{"compound": "Li5BrO6", "space_group": "C2/m", "method": "ML-r2SCAN", "effective mass (holes) [m0]": 2.70}
{"compound": "Cs5Rb5Np5Se6S9", "space_group": "P1", "method": "ML-r2SCAN+rVV10", "effective mass (holes) [m0]": 8.8}
{"compound": "silver nickel cobalt fluoride (Ag2NiCoF7)", "space_group": "Imma, No. 74", "method": "ML-r2SCAN+U+rVV10", "effective mass (holes) [m0]": 10.1}
{"compound": "RbK5O3", "space_group": "C2/m", "method": "ML-r2SCAN+rVV10", "effective mass (holes) [m0]": 8.1}